Estimates, from a fitted model

Columns: ML-estimated formation energy [eV/at.]; ML-estimated characteristic Debye temperature [K]; ML-estimated thermal conductivity κ [W/(m K)]
Li2SnF4 -2.8 310 1.4
PrNiGa<sub>2</sub> -0.67 300 14
SbF<sub>5</sub> [C2/m, no. 12] -2.3 230 2.6
NiRbPS<sub>4</sub> -0.76 210 1.5
K<sub>0.76</sub>Rb<sub>0.24</sub>PbI<sub>3</sub> -1.0 110 0.29
FeNO<sub>4</sub> -0.79 370 4.2
CoF5 -1.4 260 2.2
SrNd3Hf6BrF34 -4.1 280 1.7
VAlMn -0.29 550 16
NBr3 0.20 120 1.3
NaH<sub>2</sub>Cs [I-4, no. 82] -0.27 210 1.8
LuPSe4 -0.9 180 2.1
Ir<sub>23</sub>Ge<sub>6</sub> -0.12 290 11
Yb5Co4 [Pnma] -0.16 170 1.8
Hg<sub>6</sub>Nd<sub>2</sub>Se<sub>2</sub>Cl<sub>2</sub>O<sub>3</sub> -1.4 160 0.79
CaLiP -1.2 500 5.1